Learned estimates of DFT results for known or invented materials:

formula  symmetry  functional  estimated band-gap energy [eV]
Be2 Mg6 S7 Se1  P3m1  ML-HSE06  3.8